Machine-learning estimates, not calculations

Within estimated HSE06, O on N's site next to Sb on Al's site in wurtzite AlN (P63mc) is found to have a binding energy (positive if they attract) (between neutral defects) of 2.04 eV.
A nearest-neighbor pair of a lanthanum atom occupying a hafnium site and boron on the hafnium site in HfO2 (Pca21) was studied in surrogate HSE06, where its binding energy of the neutral pair equals 1.65 eV.
A complex of a Fe_Hf substitution and P replacing an O atom in Hf0.5Zr0.5O2 in hafnia's polar orthorhombic form, with Hf and Zr in alternate (001) planes was studied in ML-predicted HSE06, where its binding energy of the pair in charge state +1 equals 2.12 eV.
A single Ga atom replacing As in the first coordination shell of Fe substituting for Ga in zinc-blende GaAs was studied in surrogate HSE06, where its charge-conserving binding energy for Fe_Ga(0) + Ga_As(+1) → Fe_Ga–Ga_As(+1) equals 0.97 eV.
One P atom in place of a host Si atom and Ge substituting for Si on neighbouring sites in Si2N2O (Cmc21) was studied in ML-predicted HSE06, where its charge-conserving binding energy for Ge_Si(0) + P_Si(-1) → Ge_Si–P_Si(-1) equals 0.8 eV.
Ca on Al's site next to Zn on Al's site in α-Al2O3 was studied in ML-HSE06, where its binding energy when E_F lies at the valence band's top equals 0.08 eV.
Within estimated HSE06, a complex of Se at a site normally held by C and one B atom in place of a host Si atom at nearest-neighbour separation in 4H-SiC is found to have a binding energy of the +1 complex of 2.21 eV.
Within ML-estimated HSE06, a complex of Hf replacing a Zr atom and an extra, interstitial Fe atom in monoclinic ZrO2 (P21/c) is found to have a pair binding energy at total charge -2 of 0.14 eV.
A single Be interstitial in the first coordination shell of substitutional Zn on the Cd site in zinc-blende CdTe was studied in ML-predicted HSE06, where its complex binding energy, Zn_Cd(0) + Be_i(0) → Zn_Cd–Be_i(0) equals 0.15 eV.
Within ML-predicted HSE06, a W_In substitution next to W on the Zn site in InGaZnO4 (P2/m) (an ordered alloy) is found to have a binding energy (positive if they attract) (between neutral defects) of -0.03 eV.
Within surrogate HSE06, one Sb atom in place of a host In atom and the La-on-In substitution side by side in bixbyite In2O3 (Ia-3) is found to have a binding energy of the complex formed via La_In(0) + Sb_In(+2) → La_In–Sb_In(+2) of 0.14 eV.
Mg on Sn's site next to interstitial Fe in rutile SnO2 was studied in ML-estimated HSE06, where its stabilization energy of the pair in Mg_Sn(0) + Fe_i(+2) → Mg_Sn–Fe_i(+2) equals 2.68 eV.